Estimated by a model fitted to DFT

Calculations on tetragonal TaRu(101) grown on tetragonal Pd<sub>4</sub>S(100) with estimated r2SCAN+rVV10 yield a work of separation of 4.61 J/m².